Estimated by a model fitted to DFT

| compound | space group | system | theory | remark | result |
|---|---|---|---|---|---|
| low quartz (O2Si) | - | Cu–Ga defect pair (Cu_Si–Ga_Si) | ML-estimated HSE06 | - | pairing energy (Cu_Si (q = 0) + Ga_Si (q = 0) -> (Cu_Si–Ga_Si) (q = 0), > 0 is attractive) 1.11 eV |
| cubic BAs | F-43m | In on B's site next to interstitial Cu | surrogate HSE06 | shallow levels aren't counted | (+1/-1) charge transition level above the VBM 1.71 eV |
| rhombohedral AlLaO3 | #167 | P–K defect pair (P_Al–K_i) | estimated HSE06 | - | pairing energy (P_Al (q = -1) + K_i (q = +1) + e⁻ -> (P_Al–K_i) (q = -1), > 0 is attractive) 0.62 eV |
| 2H-S2W | #194 | Lu–Ti defect pair (Lu_W–Ti_W) | ML-HSE06 | shallow levels aren't counted | (-2/-3) charge transition level above the VBM 1.3 eV |
| SnO | P4/nmm | Te migration by the interstitial mechanism, tetragonal, charge +4 | ML-estimated r2SCAN | - | migration barrier 1.33 eV |
| monoclinic HfO2 | - | Cd–F defect pair (Cd_Hf–F_i) | estimated HSE06 | - | pairing energy (Cd_Hf (q = -2) + F_i (q = -1) -> (Cd_Hf–F_i) (q = -3), > 0 is attractive) -0.08 eV |
| Ge | Fd-3m | Mn migration by the interstitial mechanism, diamond-cubic, charge +1 | ML-estimated r2SCAN | - | migration barrier 0.38 eV |
| α-Al2O3 | - | Sb–H defect pair (Sb_Al–H_i) | ML-predicted HSE06 | - | pairing energy (Sb_Al (q = -2) + H_i (q = -1) -> (Sb_Al–H_i) (q = -3), > 0 is attractive) -0.04 eV |
| C | Fd-3m | O on C's site next to interstitial Ni | ML-predicted HSE06 | shallow levels aren't counted | (+2/+1) charge transition level above the VBM 0.22 eV |
| diamond cubic Si | #227 | Pd–Cu defect pair (Pd_Si–Cu_i) | ML-predicted HSE06 | - | pairing energy (Pd_Si (q = -1) + Cu_i (q = 0) -> (Pd_Si–Cu_i) (q = -1), > 0 is attractive) 1.05 eV |
| α-GaN | - | Cu–H defect pair (Cu_i–H_i) | ML-HSE06 | - | pairing energy (Cu_i (q = +1) + H_i (q = +1) -> (Cu_i–H_i) (q = +2), > 0 is attractive) -0.1 eV |
| 4H-CSi | - | vacancy-assisted diffusion of substitutional In on Si sites, q = -2 | surrogate r2SCAN | - | migration barrier 3.66 eV |
| monoclinic O2Zr | #14 | Ca–In defect pair (Ca_Zr–In_Zr) | ML-predicted HSE06 | shallow levels aren't counted | (0/-1) charge transition level below the CBM 4.37 eV |
| alpha-quartz GeO2 | - | Mn–F defect pair (Mn_Ge–F_i) | surrogate HSE06 | shallow levels aren't counted | (-1/-2) charge transition level above the VBM 4.77 eV |
| bixbyite In2O3 | - | I_i diffusion, q = +1 | surrogate r2SCAN | - | migration barrier 1.16 eV |
| ordered ferroelectric HfO4Zr | - | Cr_i diffusion, q = +3 | ML-predicted r2SCAN | - | migration barrier 2.63 eV |
| zinc-blende ZnSe | F-43m | Y on Zn's site next to Zr on Zn's site | surrogate HSE06 | shallow levels aren't counted | (+3/+2) charge transition level above the VBM 1.48 eV |
| zircon-type HfO4Si | - | Cd–Fe defect pair (Cd_Hf–Fe_i) | surrogate HSE06 | - | pairing energy (Cd_Hf (q = -2) + Fe_i (q = -2) -> (Cd_Hf–Fe_i) (q = -4), > 0 is attractive) -0.75 eV |
| cubic InP | #216 | Ag–Zn defect pair (Ag_In–Zn_In) | ML-predicted HSE06 | - | pairing energy (Ag_In (q = -1) + Zn_In (q = -1) -> (Ag_In–Zn_In) (q = -2), > 0 is attractive) -0.15 eV |
| zinc-blende CdTe | - | vacancy-assisted diffusion of substitutional F on Te sites, q = +1 | ML-estimated r2SCAN | - | migration barrier 1.64 eV |
| h-BN | - | C–Si defect pair (C_B–Si_B) | ML-estimated HSE06 | - | pairing energy (neutral defects, > 0 is attractive) 0.94 eV |
| rutile O2Sn | #136 | vacancy–Cr defect pair (Va_O–Cr_i) | estimated HSE06 | shallow levels aren't counted | (+2/+1) charge transition level above the VBM 2.36 eV |
| zinc-blende TeZn | - | Y–Fe defect pair (Y_Zn–Fe_i) | ML-estimated HSE06 | - | pairing energy (Fermi energy at mid-gap, > 0 is attractive) 0.23 eV |
| CuAu-I ordered As2GaIn | #115 | Be–Ca defect pair (Be_In–Ca_Ga), an ordered alloy | ML-estimated HSE06 | shallow levels aren't counted | (0/-1) charge transition level below the CBM 0.55 eV |
| InGaZnO4 | P2/m | interstitial Na next to interstitial O, an ordered alloy | ML-HSE06 | shallow levels aren't counted | (+2/+1) charge transition level above the VBM 0.29 eV |
| antiferrodistortive O3SrTi | - | Si–K defect pair (Si_Ti–K_i) | ML-predicted HSE06 | - | pairing energy (Fermi level at the host's own trapped hole's level, > 0 is attractive) 0.1 eV |
| fluorite CeO2 | - | Mg–Fe defect pair (Mg_Ce–Fe_i) | estimated HSE06 | - | pairing energy (Mg_Ce (q = -2) + Fe_i (q = +3) -> (Mg_Ce–Fe_i) (q = +1), > 0 is attractive) 1.97 eV |
| monoclinic Ga2O3 | - | Mg–Sr defect pair (Mg_Ga–Sr_Ga) | ML-predicted HSE06 | shallow levels aren't counted | (+1/0) charge transition level above the VBM 0.7 eV |
| beta-Si3N4 | P63/m | Br on N's site next to C on N's site | ML-estimated HSE06 | - | pairing energy (Br_N (q = -2) + C_N (q = -1) -> (Br_N–C_N) (q = -3), > 0 is attractive) -0.61 eV |
| zinc-blende AlAs | F-43m | In on Al's site next to interstitial Al | estimated HSE06 | - | pairing energy (In_Al (q = 0) + Al_i (q = +3) -> (In_Al–Al_i) (q = +3), > 0 is attractive) 0.07 eV |
| wurtzite AlN | P63mc | Ga on Al's site next to W on Al's site | surrogate HSE06 | - | pairing energy (Fermi energy at mid-gap, > 0 is attractive) -0.04 eV |
| wurtzite ZnO | P63mc | B on Zn's site next to Cl on O's site | estimated HSE06 | - | pairing energy (neutral defects, > 0 is attractive) -0.3 eV |